Approximate values from a learned model for known or invented materials (not calculations):

ML-r2SCAN predicts that NiAlSiSe4 (I-4) has an energy spacing of the two uppermost valence bands of 0.291 eV.